Values estimated by a neural network for real and hypothetical materials.

Compound & Space group & Theory & Log moment slope with log volume \\
\hline
Ba2CuAuF6 & P-1 & ML-DFT (r2SCAN) & 0.1 \\
TlCo2Ti2 & I4/mmm & ML-DFT (r2SCAN) & 2.6 \\
Ca4Ga4Ni3Pd & Pnma & ML-DFT (r2SCAN) & 2.9 \\
ZnNiSb2O5 & P-1 & ML-r²SCAN+U & 0.0 \\